| crystal | symmetry | functional | predicted energy gap [eV] |
|---|---|---|---|
| monoclinic Ac6Sb5Cl3 | P2/c, #13 | ML-G0W0 with spin-orbit coupling | 0.72 |
| CaIn4Pb5 | Cmmm | ML-HSE06 | 0.00 |
| Li3Ta4O12 | P1 | ML-HSE06 | 1.95 |
| tetragonal Pt2Mg | I4/mcm, #140 | ML-HSE06 | 0.00 |
| BaC4O4·3H2O | P-1 | ML-HSE06 | 4.53 |
| orthorhombic cesium magnesium iodide | Pnma, #62 | ML-HSE06 | 4.08 |
| cubic Rb6O(VO4)Br | F-43m, #216 | ML-HSE06 | 3.11 |
| orthorhombic YNbPt2Al2 | Pmn21, #31 | ML-HSE06 | 0.00 |